ScRe₄Si₂ (scandium rhenium silicide) (P4₂/mnm)
functional: ML-r2SCAN
mean interband ε″ (800–2500 nm): 23.1

rhombohedral Bi₂Se₃ (0001) covered by cubic ScS (100)
functional: ML-r2SCAN+rVV10
minimum atom–atom distance between film and substrate: 2.76 angstrom